- Ca₂Ni₇ZnP₃ (space group I4̄m2): ML-r2SCAN energy of formation -0.7 eV/atom